Surrogate-model predictions

Within ML-estimated r2SCAN+rVV10, Fm-3m LuN(100) on Cmce Bi2TeO6(010) is found to have a work of separation of 2.03 J/m².
TbZn(110) deposited on Mo3Ge(100) was studied in ML-estimated r2SCAN+rVV10, where its work of separation equals 3.37 J/m².
Within ML-estimated r2SCAN+rVV10, Pt3Te4(0001) deposited on magnesium diboride (10-10) is found to have a work of separation of 1.35 J/m².
Within ML-estimated r2SCAN+rVV10, palladium silicide (0001) deposited on erbium(0001) is found to have a work of separation of 3.89 J/m².
Fd-3m TiW(100) [bcc (100)] on Fm-3m Co2FeAl(100) was studied in ML-estimated r2SCAN+rVV10, where its work of separation equals 4.66 J/m².
Within ML-estimated r2SCAN+rVV10, tantalum diboride (0001) deposited on lead(100) is found to have a work of separation of 2.57 J/m².
Within ML-estimated r2SCAN+rVV10, Aem2 Ta3S2(010) on Pm-3m ThTe(110) is found to have a work of separation of 1.29 J/m².
Pm-3m Pd3Sn(111) on I4/mmm TiGa3(101) was studied in ML-estimated r2SCAN+rVV10, where its work of separation equals 2.89 J/m².
Within ML-estimated r2SCAN+rVV10, Im-3m Mo(100) on I-42d CuInS2(110) (remark: this method failed a lab check: work of separation) is found to have a work of separation of 2.78 J/m².
Within ML-estimated r2SCAN+rVV10, Co2FeAl(110) deposited on sodium chloride (110) (remark: this method failed a lab check: work of separation) is found to have a work of separation of 0.59 J/m².
Within ML-estimated r2SCAN+rVV10, titanium diboride (10-12) deposited on copper(110) is found to have a work of separation of 3.61 J/m².
Pm-3n V3Sb(110) on P6/mmm LaZn5(0001) was studied in ML-estimated r2SCAN+rVV10, where its work of separation equals 3.78 J/m².